Output of a DFT surrogate.

Formula  Symmetry  Case  Theory  Remark  Result
Ca2SbN3  Cmc21  (100) surface  ML-RPBE  -  RPBE ΔE_ads(*H) -0.41 eV
As2 Ba1 La1 Ni2  P-3m1, trigonal  -  ML-r2SCAN  -  shear elastic modulus 39.8 GPa
Sn1 Zn2  Pnma, orthorhombic  -  ML-r2SCAN, quasi-harmonic to first order  -  direction-averaged linear expansion coefficient α_L(300 K) computed with the r2SCAN functional 23.6 ppm/°C
Sr3Si2  P4/mbm  -  ML-r2SCAN  -  shear elastic modulus 22.7 GPa
B1 C3 K2 O3  Fdd2, orthorhombic  -  ML-r2SCAN  -  estimated band-gap energy 1.65 eV
LaH2 in contact with GaSb(110)  -  -  ML-r2SCAN with HSE06 band edges  this method failed a lab check  n-type Schottky barrier height 0.21 eV
Au1 Be2 Si3 Sr3  Cmcm, orthorhombic  (011) facet  ML-r2SCAN  -  vacuum work function 3.25 eV
Ca1 Lu2 O4  Fd-3m, cubic  V_Lu⁰, at the Lu-rich extreme  ML-r2SCAN  -  E_form 13.92 eV
crystalline Hf3V/a-Al2O3 interface  -  -  ML-r2SCAN  a learned potential made the glass  unrelaxed W_ad 4.21 J m-2
amorphous B43Si30Sr27 oxynitride with 50% N  -  -  ML-r2SCAN+rVV10  a learned potential made the glass  ρ 3.11 g/cc
Mo9Si  I41/a  -  ML-r2SCAN  -  ħω_p 4.15 eV
B1 N3 Sr3  P63/m, hexagonal  V_N⁰, at the N-rich extreme  ML-r2SCAN  -  E_form 2.48 eV
Cl2 Ge11 H12 N2 Se2 Te1  P-1, triclinic  -  ML-r2SCAN+rVV10  -  m_e* 0.86 mₑ
film of Cu(111) on Si3N4(10−10) (α-silicon nitride type)  -  -  ML-r2SCAN+rVV10 with HSE06 band edges  -  n-type Schottky barrier height 4.12 eV
Ge1 V3 Zn1  Cmcm, orthorhombic  -  ML-r2SCAN  -  bulk modulus B 136 GPa
Zr15TcTe20  P4122  -  ML-r2SCAN  -  formation energy from the elements -0.96 eV/atom
cubic RbF(100)/scheelite-type SrZnF4(001) stack  -  -  ML-r2SCAN+rVV10  this method failed a lab check  work of interfacial separation 0.55 J m-2
Co59Fe18Zr17B6 metallic glass (at.%)  -  -  ML-r2SCAN  a learned potential made the glass  ρ 7.99 g/cc
single-layer MoSe2/Mo(100) interface  -  -  ML-r2SCAN+rVV10 with HSE06 band edges  this method failed a lab check  n-type Schottky barrier height 0.75 eV
Sr2Cu(VO4)2  C2/m  -  ML-r2SCAN and HSE06  -  static dielectric constant κ 9.7
In0.5625Al0.1875Ga0.25As0.9375P0.0625–In0.25Al0.75P heterointerface, coherently strained to (001)-oriented Si0.625Ge0.375  -  -  ML-HSE06 with spin–orbit coupling  this method failed a lab check  conduction band lineup (In0.25Al0.75P measured from In0.5625Al0.1875Ga0.25As0.9375P0.0625) 0.09 eV
SrZr0.25Hf0.75O3–Sr0.5Pb0.5Zr0.75Ti0.25O3 heterointerface, coherently strained to (001)-oriented SrTiO3  -  -  an ML model of a dielectric-dependent hybrid with spin–orbit coupling  this method failed a lab check  conduction band lineup (Sr0.5Pb0.5Zr0.75Ti0.25O3 measured from SrZr0.25Hf0.75O3) -1.43 eV
Ca4ZrN4  P-1  -  ML-HSE06  -  estimated band-gap energy 2.21 eV
Fr1 In5 Mg6 Se14  P1, triclinic  -  ML-GW (G0W0 from r2SCAN)  -  estimated band-gap energy 3.23 eV
RbAg2PSe3S  Ama2  -  ML-r2SCAN  -  formation energy from the elements -0.49 eV/atom
B1 Mg2 O5 Ti1  Pbam, orthorhombic  -  ML-r2SCAN+U  -  m_e* 3.6 mₑ
amorphous Si71La15Ti14 oxide  -  -  ML-r2SCAN+rVV10  a learned potential made the glass  formation energy per atom -3.13 eV/atom
Ag1 Ga1 O2  R-3m, rhombohedral  H_i  ML-r2SCAN with HSE06 band edges  further charges may be stable  (+/0) charge transition level above the VBM 2.01 eV
K-doped Co at 650 K  -  -  ML-r2SCAN  -  grain boundary segregation free energy -1.87 eV
PbMgO2  P3121  -  ML-r2SCAN  -  shear elastic modulus 28.2 GPa
a-Ge32Sb25Se43 (at.%)  -  -  ML-r2SCAN+rVV10  a learned potential made the glass  formation energy per atom -0.07 eV/atom
orthorhombic KAuO2(010)/orthorhombic K2PtS2(011) stack, lattice match 2  -  -  ML-r2SCAN+rVV10  this method failed a lab check  work of interfacial separation 0.60 J m-2